A fitted model's guesses.

ReB2 on Si(111), with segregated S | ML-r2SCAN | interface energy 1.85 J/m²